1. CaHf0.25Sn0.75O3/La0.5Bi0.5Al0.25Sc0.75O3 on LaScO3(001): an ML model of a dielectric-dependent hybrid with spin–orbit coupling (remark: this method failed a lab check) valence band offset of CaHf0.25Sn0.75O3 with respect to La0.5Bi0.5Al0.25Sc0.75O3 -1.4 eV
2. monolayer HfS2 on Au(111): ML-r²SCAN+rVV10 work per unit area to rigidly separate the interface 0.5 J/m²
3. CdLi2SiSe4 (I4/m): ML-r²SCANh high-frequency dielectric constant ε_∞ 4.7
4. Mn2KAs2 (I4/m): ML-r²SCAN bulk modulus B 31 GPa
5. In0.125Ga0.875N/In0.0625Al0.1875Ga0.75N on ZnO(0001): ML-HSE06 with spin–orbit coupling (remark: this method failed a lab check) conduction band offset of In0.0625Al0.1875Ga0.75N with respect to In0.125Ga0.875N 0.4 eV
6. Nb2CaRa3O9 (P-3m1), interstitial H: ML-HSE06 (remark: further charges may be stable) (+/0) donor level above the valence band 3.9 eV
7. P42/mnm CrO2(100) on C2/c LiTa3O8(110): ML-r²SCAN+rVV10 with HSE06 band edges (remark: this method failed a lab check) n-type Schottky barrier 2.7 eV
8. TiNb3Co2AuN3 (P4/mmm): ML-r²SCAN shear elastic modulus 114 GPa
9. TiMg2O4 (P1): ML-r²SCAN orientation-averaged linear expansion coefficient α(300 K) 9 ppm/K
10. AgCl(100)/BeSe(110) interface: ML-r²SCAN+rVV10 (remark: this method failed a lab check) ideal work of separation (W_sep) 0.6 J/m²
11. Ru (Fm-3m), (111) surface: ML-r²SCAN workfunction 5.0 eV
12. TmPtSb (F-43m), Mn on Sb's site: ML-HSE06 (remark: further charges may be stable; 4f levels left out) (0/−) acceptor level above the valence band 0.0 eV
13. orthorhombic perovskite BaTiO3(100) deposited on Th3P4(100): ML-r²SCAN+rVV10 with HSE06 band edges valence band offset of BaTiO3 with respect to Th3P4 -3.0 eV
14. BaGe2S4 (P21/m), Ba vacancy, in the growth that favours it most: ML-r²SCAN with HSE06 band edges (remark: further charges may be stable) midgap formation energy 1.0 eV
15. melt-quenched amorphous W–B–N (50 at.% W, 14 at.% B and 36 at.% N): ML-r²SCAN (remark: a learned potential made the glass) formation energy E_f -0.1 eV atom⁻¹
16. LaAl0.25Lu0.75O3/NaTaO3 on SrTiO3(001): an ML model of a dielectric-dependent hybrid with spin–orbit coupling (remark: this method failed a lab check) conduction band offset of NaTaO3 with respect to LaAl0.25Lu0.75O3 -2.8 eV
17. melt-quenched amorphous Pb0.52Ta0.48Ox: ML-r²SCAN+rVV10 (remark: a learned potential made the glass) formation energy E_f -2.4 eV atom⁻¹
18. (001)-oriented Ir2SnRaO6 surface (C2/m): ML-r²SCAN E_vac − E_VBM 1.3 eV
19. InLi3N2 (Pc): ML-r²SCAN shear elastic modulus 62 GPa
20. WSm3O6Br3 (P63/m): ML-HSE06 high-frequency dielectric constant ε_∞ 4.4
21. Rh2NiSe4 (Fd-3m), vacancy-mediated Se self-diffusion, path: the easiest: ML-r²SCAN on a learned potential's paths migration barrier 1.1 eV
22. ZrPdGe (Pnma), (100) surface: ML-r²SCAN workfunction 2.9 eV
23. La7C3Br10 (P-1): ML-r²SCAN+rVV10 ΔE_f -1.8 eV atom⁻¹
24. LiBAu2Ti2O6 (Cmcm): ML-DD-r²SCANH with spin-orbit coupling estimated energy gap 1.5 eV